Machine-learning estimates, not calculations

According to ML-r2SCAN+rVV10, Sc(0001) on Ti2N(110) (anti-rutile structure) (remark: this method has passed no lab check, and failed one on pairs that react) has an interfacial work of separation of 2.77 J m⁻².
According to ML-r2SCAN+rVV10, hexagonal Zr$_2$InN (10$\bar{1}$0) on monoclinic InNbO$_4$ (010) (remark: this method failed a lab check: work of separation) has an interfacial work of separation of 1.87 J m⁻².
According to ML-r2SCAN+rVV10, tetragonal Sr$_2$Nb$_5$O$_9$ (001) on rhombohedral Ba$_2$NF (0001) (remark: this method failed a lab check: work of separation) has an interfacial work of separation of 0.92 J m⁻².
According to ML-r2SCAN+rVV10, tetragonal Ta$_2$B (001) on tetragonal Mo$_2$N (001) has an interfacial work of separation of 5.46 J m⁻².